Machine-learning estimates for materials that may not exist (not first-principles results):

We ran ML-r2SCAN meta-GGA on monoclinic TaON [P2_1/c] and found that its average ħω_LO is 86.2 meV.
We ran ML-r2SCAN+rVV10 and r2SCAN on rhombohedral Cs4CdSb2Br12 [R-3m] and found that its average ħω_LO is 15.8 meV.
When NaOCN [Pnma] is calculated with ML-r2SCAN meta-GGA, the average ħω_LO is 43.3 meV.
We ran ML-r2SCAN meta-GGA on rhombohedral NaLuGeO4 [R-3] and found that its average ħω_LO is 57.4 meV.